These calculated values have been blurred a little, so none is exact

Formula; Case; Functional; Location of ε(+1/0) above the valence band edge [eV]
4H-SiC; Ge_Si-Mg_Si pair; approximate HSE06; 0.62